Surrogate-model predictions

tetragonal Nb<sub>3</sub>B<sub>2</sub>(100) on top of tetragonal Ta<sub>2</sub>Ni(110)
functional: ML-predicted r2SCAN+rVV10
work of separation: 4.77 J/m²

orthorhombic BaAg<sub>2</sub>(112) on top of bcc V(100)
functional: ML-predicted r2SCAN+rVV10
work of separation: 2 J/m²